Machine-learning estimates (not simulated directly)

Crystal & Symmetry & Theory & Result \\
\hline
LiSr2InAs2Se & P2/m, #10 & ML-r2SCAN & electronic permittivity by r2SCAN 7.55 \\
Li3Np2Co4Ag4F20 & I4mm & ML-HSE06 & electronic permittivity 2.64 \\
C10H7Br2NO2 & P2_1, #4 & ML-HSE06 & electronic permittivity 3.01 \\
CsRb3Fe4Se8 & P1, #1 & ML-r²SCAN+rVV10 and HSE06 & electronic permittivity 5.20 \\
Ra4Sn3O10 & Cmce & ML-r2SCAN & electronic permittivity 3.94 \\
GeSeTe & I2_12_12_1, #24 & ML-r²SCANh & electronic permittivity 7.86 \\
Sn10H8Cl2MnN2 & Pban, #50 & ML-r²SCAN+rVV10 and HSE06 & electronic permittivity 8.5 \\
C12H17KO & P2_1, #4 & ML-r²SCAN+rVV10 and HSE06 & electronic permittivity 2.56 \\
Tl3PdBrClF3 & P4/nmm, #129 & ML-r2SCAN & electronic permittivity 4.46 \\
Be2ZnTe2S & Cmc2_1, #36 & ML-r2SCAN & electronic permittivity by r2SCAN 6.53 \\
LaAsSe & Pnma, #62 & ML-r2SCAN & electronic permittivity by r2SCAN 13.1 \\
K2PdGe2 & Cmcm, #63 & ML-HSE06 & electronic permittivity 9.4 \\
Sr3Cr2O8 & R-3m, #166 & ML-HSE06 & electronic permittivity 3.70 \\
BaSc2S4 & Pnma, #62 & ML-r2SCAN & electronic permittivity 6.45 \\
ScSbO4 & P21 & ML-r2SCAN & electronic permittivity 4.32 \\
K3UO4(OH)2·2H2O & P2_1/c, #14 & ML-HSE06 & electronic permittivity 2.56 \\
C8H5Br3FNO & P-1 & ML-r2SCAN & electronic permittivity by r2SCAN 3.02 \\
Na5Li5Ta2O10 & Immm, #71 & ML-r²SCANh & electronic permittivity 2.96 \\
ZrSi4PbO12 & P2_1/c, #14 & ML-HSE06 & electronic permittivity 3.04 \\
Mn2GaTaO6 & P21/c & ML-HSE06 & electronic permittivity 4.50 \\
Ba2CaGe6O6Sb6 & R-3, #148 & ML-HSE06 & electronic permittivity 8.8 \\
Pb3P4O13 & P1 & ML-r2SCAN & electronic permittivity by r2SCAN 3.31 \\
KAuAsS3 & C2/m & ML-r2SCAN & electronic permittivity by r2SCAN 5.39 \\
CuCrO3F2 & P21/m & ML-r²SCAN and HSE06 & electronic permittivity 3.80 \\